Estimated by a model fitted to DFT

A tin atom occupying a silicon site paired with a C_i interstitial in 4H-SiC was studied in ML-predicted HSE06, where its charge-conserving binding energy for Sn_Si(0) + C_i(+1) → Sn_Si–C_i(+1) equals 0 eV. Within ML-estimated HSE06, the nearest-neighbour pair of Ta substituting for Hf and the P_Hf substitutional defect in monoclinic HfO2 is found to have a neutral binding energy of 1.15 eV. A nearest-neighbor pair of carbon replacing an oxygen atom and a bromine atom occupying an oxygen site in alpha-Al2O3 was studied in ML-predicted HSE06, where its binding energy for Br_O(+1) + C_O(+2) → Br_O–C_O(+3) equals 0.23 eV. Within ML-estimated HSE06, a nearest-neighbor pair of a Ni_i interstitial and a Cr interstitial in BN (F-43m) (remark: shallow levels aren't counted) is found to have a ε(+1/0) above the valence band maximum of 3.8 eV. The N_Ga-Y_Ga pair in wurtzite GaN (P63mc) was studied in ML-estimated HSE06, where its pair binding energy for a Fermi level at mid-gap equals 0.7 eV. A nearest-neighbor pair of a Li_Al substitution and a Fe_Al substitution in wurtzite AlN was studied in ML-HSE06, where its binding energy (positive if they attract) (Fe_Al(0) + Li_Al(-1) → Fe_Al–Li_Al(-1)) equals 0.36 eV. The F_As-Ga_As complex in zinc-blende GaAs (F-43m) was studied in ML-estimated HSE06, where its binding energy of the complex formed via F_As(+2) + Ga_As(0) → F_As–Ga_As(+2) equals 0.53 eV. Within ML-estimated HSE06, the Ca_La-Ga_O pair in A-type La2O3 is found to have a binding energy of the pair in charge state -1 of 0.56 eV.